NaGd3GeS7 (P63, no. 173) was studied in ML-HSE, where its estimated VBM–CBM gap equals 3.03 eV.